{"compound": "C15H10N2OS", "space_group": "P-1", "method": "ML-DD-r²SCANH with spin-orbit coupling", "estimated band gap [eV]": 3.99}
{"compound": "C10H18N4O3", "space_group": "Cmcm", "method": "ML-DD-RSH-CAM with spin-orbit coupling", "estimated band gap [eV]": 7.08}
{"compound": "GeCu2Te2Se2", "space_group": "Cccm", "method": "ML-hybrid DFT (HSE06)", "estimated band gap [eV]": 0.00}
{"compound": "Ba3CdSn3Bi4Sb2", "space_group": "P21/c", "method": "ML-hybrid DFT (HSE06)", "estimated band gap [eV]": 0.19}
{"compound": "TaRa3NaO6", "space_group": "R-3c", "method": "ML-hybrid DFT (HSE06)", "estimated band gap [eV]": 4.76}
{"compound": "Fe3O11P2", "space_group": "P2_1/c", "method": "ML-hybrid DFT (HSE06)", "estimated band gap [eV]": 1.45}
{"compound": "Al2NaRbSe2", "space_group": "P-3m1", "method": "ML-hybrid DFT (HSE06)", "estimated band gap [eV]": 0.09}
{"compound": "BeSi5Te2O17", "space_group": "R3m", "method": "ML-DD-RSH-CAM with spin-orbit coupling", "estimated band gap [eV]": 7.91}
{"compound": "NiMgY2O6", "space_group": "C2/m", "method": "ML-hybrid DFT (HSE06)", "estimated band gap [eV]": 3.02}
{"compound": "PaTl2NaS4", "space_group": "Cc", "method": "ML-hybrid DFT (HSE06)", "estimated band gap [eV]": 2.34}
{"compound": "CrPO4F", "space_group": "P-1", "method": "ML-hybrid DFT (HSE06)", "estimated band gap [eV]": 1.09}
{"compound": "Cu3Sr4O10", "space_group": "P-1", "method": "ML-hybrid DFT (HSE06)", "estimated band gap [eV]": 0.15}
{"compound": "Mn4O7Si", "space_group": "P1", "method": "ML-hybrid DFT (HSE06)", "estimated band gap [eV]": 1.82}
{"compound": "Cd2Fe4BiTe9Se", "space_group": "Ima2", "method": "ML-DD-RSH-CAM with spin-orbit coupling", "estimated band gap [eV]": 0.86}
{"compound": "ordered Mg0.25Zn0.75Te", "space_group": "Pmn2_1", "method": "ML-hybrid DFT (HSE06)", "estimated band gap [eV]": 2.54}
{"compound": "CrSi4Se8", "space_group": "R-3m", "method": "ML-hybrid DFT (HSE06)", "estimated band gap [eV]": 0.00}
{"compound": "Pr2PbS4", "space_group": "I-42d", "method": "ML-hybrid DFT (HSE06)", "remark": "4f levels left out", "estimated band gap [eV]": 2.72}
{"compound": "WZrSe2", "space_group": "Pnma", "method": "ML-hybrid DFT (HSE06)", "estimated band gap [eV]": 0.00}
{"compound": "C4H18Li2O9P2", "space_group": "P-1", "method": "ML-hybrid DFT (HSE06)", "estimated band gap [eV]": 7.37}
{"compound": "Rb5CuO2Te", "space_group": "P4/mmm", "method": "ML-hybrid DFT (HSE06)", "estimated band gap [eV]": 2.23}
{"compound": "CoLaAcP2H2O6", "space_group": "P2_1", "method": "ML-hybrid DFT (HSE06)", "estimated band gap [eV]": 3.07}
{"compound": "MnNa3O4", "space_group": "Pmn2_1", "method": "ML-GW (G₀W₀@r²SCAN)", "estimated band gap [eV]": 4.25}
{"compound": "MnBiO4", "space_group": "C2/m", "method": "ML-hybrid DFT (HSE06)", "estimated band gap [eV]": 1.41}
{"compound": "CdSHBr", "space_group": "P6_3mc", "method": "an ML model of an optimally tuned hybrid", "estimated band gap [eV]": 4.27}
{"compound": "Li2Ti3Sr2AgIn3", "space_group": "I-4m2", "method": "ML-HSEsol", "estimated band gap [eV]": 0.14}
{"compound": "Mg3SrRb4F12", "space_group": "R-3m", "method": "ML-hybrid DFT (HSE06)", "estimated band gap [eV]": 9.03}
{"compound": "C14H8N2O6U", "space_group": "P-1", "method": "ML-hybrid DFT (HSE06)", "estimated band gap [eV]": 3.42}
{"compound": "SbCrBr6", "space_group": "C2", "method": "ML-hybrid DFT (HSE06)", "estimated band gap [eV]": 2.15}
{"compound": "Sb2Se2O3", "space_group": "I-4", "method": "ML-GW (G₀W₀@r²SCAN)", "estimated band gap [eV]": 2.59}
{"compound": "ReAgSr2O6", "space_group": "P2_1/c", "method": "ML-hybrid DFT (HSE06)", "estimated band gap [eV]": 2.15}
{"compound": "Bi6Sr16SbTe4P", "space_group": "P1", "method": "ML-hybrid DFT (HSE06)", "estimated band gap [eV]": 1.24}
{"compound": "CaTeSe3", "space_group": "P2_1/c", "method": "ML-hybrid DFT (HSE06)", "estimated band gap [eV]": 1.37}